Estimates from a network trained on simulations for known or invented materials (not calculations).

1. BaSnF₆ (space group Fm3̄m): ML-r2SCAN+U predicted band gap 6.57 eV
2. melt-quenched amorphous Sn₁₈.₄Ta₆.₉Nb₅.₉O₆₈.₈: ML-r2SCAN+rVV10 (remark: a learned potential made the glass) density 6.45 g/cm³
3. Na₃WO₃F₃ (space group R3): ML-DFT-r2SCAN mean electron mass 4.3 m_e
4. Cd(0001) bonded to SrF₂(110): ML-r2SCAN+rVV10 with HSE06 band edges electron barrier 3.66 eV